These calculated values have been blurred a little, so none is exact

beta-gallium sesquioxide in C2/m, zinc on the gallium site complexed with titanium on the gallium site; approximate HSE06; binding energy Eb for (Ti_{Ga}–Zn_{Ga})⁰ from Ti_{Ga}⁺ + Zn_{Ga}⁻ (positive means attraction) 0.91 eV
ordered Hf0.5Zr0.5O2 in Pc, vacancy on the oxygen sublattice complexed with aluminum on the hafnium site, long-range-ordered alloy; approximate HSE06; (+/0) charge transition level below the CBM 1.22 eV